| crystal | space group | theory | (ρλ)_max (worst transport axis) [×10⁻¹⁶ Ω m²] |
|---|---|---|---|
| AuPdFe8Cr4Y | Pm | ML-r2SCAN | 40.7 |
| CuRh2La2 | Immm | ML-r2SCAN | 19.6 |
| La3Zr7Ir4 | C2/m | ML-r2SCAN | 32.4 |
| HfAu2As | P4/mmm | ML-r2SCAN | 18.4 |
| Zn5Pt2Sr5 | P-421m | ML-r2SCAN | 30.3 |
| Sr2WInN | P-3m1 | ML-r2SCAN+rVV10 | 57 |
| Rh3Pt4V2 | C2/m | ML-r2SCAN | 15.0 |
| Cu6BaAs2 | P4/mmm | ML-r2SCAN | 24.6 |
| Y4MgTi2La | R-3m | ML-r2SCAN | 49.7 |
| Ba2Pt3Ga6 | P-62m | ML-r2SCAN | 27.7 |
| Pt7Fe5Ti9Zr6 | P4/mmm | ML-r2SCAN | 45.9 |
| DyGa3Te6Pd3 | R3m | ML-r2SCAN | 170 |
| Ga2Sb7N | Cc | ML-r2SCAN+rVV10 | 470 |
| Zn12Al5HfLa | P31m | ML-r2SCAN | 24.0 |
| PtInSi | P4/nmm | ML-r2SCAN | 14.9 |
| SnBiCu2Se4 | R3m | ML-r2SCAN | 45.3 |
| Ta3Au2NiZr2Hf | Amm2 | ML-r2SCAN | 37.8 |
| Ni6Sr2Ge3 | P-62m | ML-r2SCAN | 31.4 |
| Ag2Zn2Ca5Ge | P4/mmm | ML-r2SCAN | 21.2 |
| La2Pt3Al4Ga | P-4m2 | ML-r2SCAN | 41.9 |
| Pt2CaGe3 | I4/mmm | ML-r2SCAN | 33.2 |
| LuPtSb | P63/mmc | ML-r2SCAN | 34.3 |
| Zn2Sc8S | C2/m | ML-r2SCAN | 55 |
| LaGeAs2 | I-4m2 | ML-r2SCAN | 70 |